Estimated by a model fitted to DFT

Crystal; Functional; Remark; Result
Im-3m K(110) on Fm-3m CdF2(111); ML-estimated r²SCAN+rVV10; this method failed a lab check: work of separation; work of separation (WoS) 1.49 J/m²
tetragonal Cu₂HgGeS₄(110)/cubic Si(100) junction; ML-estimated r²SCAN+rVV10; -; work of separation (WoS) 1.53 J/m²
rhombohedral BiFeO₃(11-20)/B2 TlCl(110) junction; ML-estimated r²SCAN+rVV10; -; work of separation (WoS) 0.75 J/m²
trigonal GeO₂(10-10)/orthorhombic BaBr₂(001) junction; ML-estimated r²SCAN+rVV10; -; work of separation (WoS) 0.89 J/m²
I4/mcm Co2B(101) on I4/mmm ZrAl3(001); ML-estimated r²SCAN+rVV10; -; work of separation (WoS) 4.21 J/m²
I4/mcm W5Si3(100) on I4/mmm SrO2(001); ML-estimated r²SCAN+rVV10; this method failed a lab check: work of separation; work of separation (WoS) 2.89 J/m²
Cu3Au-type NbIr₃(110)/tetragonal BaWO₄(001) junction; ML-estimated r²SCAN+rVV10; this method failed a lab check: work of separation; work of separation (WoS) 1.18 J/m²
Cmcm CsCuO(110) on P-3m1 Ho2O2Se(01-11); ML-estimated r²SCAN+rVV10; -; work of separation (WoS) 0.39 J/m²
B2 TmTl(110)/corundum-type Mg₄Nb₂O₉(0001) junction; ML-estimated r²SCAN+rVV10; this method failed a lab check: work of separation; work of separation (WoS) 1.38 J/m²
cubic La(100)/trigonal SiTe₂(01-11) junction; ML-estimated r²SCAN+rVV10; -; work of separation (WoS) 2.84 J/m²
face-centered cubic Pb(111)/3C-Ag(111) junction; ML-estimated r²SCAN+rVV10; -; work of separation (WoS) 1.56 J/m²
P63/mmc Tl(10-10) on I4/mmm Ba2SnO4(001); ML-estimated r²SCAN+rVV10; this method failed a lab check: work of separation; work of separation (WoS) 0.54 J/m²
P63/mmc Ru(10-10) on Fm-3m GeTe(100); ML-estimated r²SCAN+rVV10; this method failed a lab check: work of separation; work of separation (WoS) 3.03 J/m²
tetragonal Nb₂₁S₈(100)/monoclinic HgCdO₂(11-1) junction; ML-estimated r²SCAN+rVV10; this method failed a lab check: work of separation; work of separation (WoS) 3.16 J/m²
Fm-3m Pt(110) on Pm-3n V3Si(110); ML-estimated r²SCAN+rVV10; -; work of separation (WoS) 7.03 J/m²
CrB-type NiB(110)/full-Heusler Co₂FeAl(110) junction; ML-estimated r²SCAN+rVV10; -; work of separation (WoS) 3.9 J/m²
P63/mmc Ta2AlC(0001) on R-3m KPrTe2(10-14); ML-estimated r²SCAN+rVV10; this method failed a lab check: work of separation; work of separation (WoS) 1.48 J/m²
R-3c Al2O3(0001) on P3121 AlPO4(0001); ML-estimated r²SCAN+rVV10; -; work of separation (WoS) 2.92 J/m²
P6/mmm YSi2(10-11) on I41/amd Mg2NF(101); ML-estimated r²SCAN+rVV10; this method failed a lab check: work of separation; work of separation (WoS) 1.17 J/m²
Pnma FeB(001) on I4/mmm Mn2Au(110); ML-estimated r²SCAN+rVV10; -; work of separation (WoS) 3.09 J/m²
hexagonal Zr(0001)/orthorhombic SnWO₄(010) junction; ML-estimated r²SCAN+rVV10; this method failed a lab check: work of separation; work of separation (WoS) 2.08 J/m²
cubic BaZrO₃(100)/tetragonal LaCuOSe(100) junction; ML-estimated r²SCAN+rVV10; -; work of separation (WoS) 1.68 J/m²
Fm-3m TiN(100) on Cmcm HfGe2(010); ML-estimated r²SCAN+rVV10; -; work of separation (WoS) 1.63 J/m²
Fd-3m Bi2Ru2O7(111) on R-3m RbTbS2(0001); ML-estimated r²SCAN+rVV10; this method failed a lab check: work of separation; work of separation (WoS) 0.32 J/m²
3R-CuCrO₂(1-102)/tetragonal CuBSe₂(110) junction; ML-estimated r²SCAN+rVV10; -; work of separation (WoS) 0.61 J/m²
cubic CoGa(110)/hexagonal Nb₄AlC₃(0001) junction; ML-estimated r²SCAN+rVV10; -; work of separation (WoS) 4.18 J/m²
cubic SrPd₂(111)/orthorhombic Cr₃C₂(001) junction; ML-estimated r²SCAN+rVV10; -; work of separation (WoS) 2.35 J/m²
Chevrel-phase Mo₃Te₄(01-12)/cubic PbF₂(110) junction; ML-estimated r²SCAN+rVV10; this method failed a lab check: work of separation; work of separation (WoS) 0.33 J/m²
orthorhombic CaTi₂O₄(001)/face-centered cubic Pd(100) junction; ML-estimated r²SCAN+rVV10; -; work of separation (WoS) 2.25 J/m²
L12 PaIr₃(100)/zinc-blende BN(100) junction; ML-estimated r²SCAN+rVV10; this method failed a lab check: work of separation; work of separation (WoS) 3.3 J/m²
B1 NdTe(100)/hexagonal MnSb(10-10) junction; ML-estimated r²SCAN+rVV10; -; work of separation (WoS) 1.04 J/m²
NiAl(110)–Si₂N₂O(110) interface; ML-estimated r²SCAN+rVV10; this method failed its lab check; interfacial cleavage energy 1.65 J/m²